According to ML-r²SCAN, DyYSi$_{3}$ (No. 63) has an E$_{form}$ of -0.76 eV atom⁻¹.
At the ML-r²SCAN level, InZn$_{2}$Co (No. 2) shows an E$_{form}$ of 0.03 eV atom⁻¹.
According to ML-r²SCAN, AlPtTm (No. 62) has an E$_{form}$ of -1.29 eV atom⁻¹.
According to ML-r²SCAN+U, AgSr$_{2}$F$_{7}$ (No. 140) has an E$_{form}$ of -2.97 eV atom⁻¹.